formula	theory	remark	electron Schottky barrier [eV]
Pm-3m AuZn(110) on C2/m Ga2O3(100), fit 2	ML-r2SCAN+rVV10 with HSE06 band edges	this method failed a lab check	0.43